ML estimates for real and hypothetical materials (not calculations).

With ML-r2SCAN+rVV10, we obtain for KAgIn₂S₄ [No. 82] an electron band mass of 0.238 m_0.
Calculations on Sr3Ca2Mo2RhO14 [I-4m2] with ML-r2SCAN meta-GGA yield an electron band mass of 5.0 m_0.
With ML-r2SCAN meta-GGA, we obtain for Si₃₉BC₃₉As [No. 8] an electron band mass of 0.41 m_0.
With ML-r2SCAN+U, we obtain for KRb2UCl6 [C2/m] an electron band mass of 0.77 m_0.
With ML-HSE06 with spin-orbit coupling where it matters, over all directions, we obtain for GeGa [No. 98] an electron band mass of 0.155 m_0.
Calculations on C₆H₁₈TaAlN₄S₅Sb₂ [No. 2] with ML-r2SCAN+rVV10 yield an electron band mass of 4.5 m_0.
With ML-r2SCAN+U, we obtain for Mn₃S₅(SH) [No. 8] an electron band mass of 1.47 m_0.
Calculations on SrV3(BO3)4 [P1] with ML-r2SCAN+U yield an electron band mass of 13.9 m_0.
Calculations on BaHgSnTe4 [Fdd2] (carriers: both) with ML-HSE06 with spin-orbit coupling where it matters, over all directions yield an electron band mass of 0.40 m_0.
With ML-r2SCAN+U, we obtain for CaMgO2 [Pca21] an electron band mass of 0.45 m_0.
Calculations on CsCaYF₆ [No. 149] with ML-r2SCAN+rVV10 yield an electron band mass of 0.60 m_0.
Calculations on Tb₃SbSe₈ [No. 147] with ML-r2SCAN meta-GGA yield an electron band mass of 0.54 m_0.
Calculations on V(O2)5 [P4/mmm] with ML-r2SCAN+rVV10 yield an electron band mass of 5.1 m_0.
Calculations on Ca₂BeSbP [No. 36] with ML-r2SCAN+rVV10 yield an electron band mass of 0.41 m_0.
With ML-r2SCAN+rVV10, we obtain for Bi3GaS6 [Cmc21] an electron band mass of 0.53 m_0.
With ML-r2SCAN+rVV10, we obtain for Rb₃Lu₃PaSe₈ [No. 166] an electron band mass of 0.96 m_0.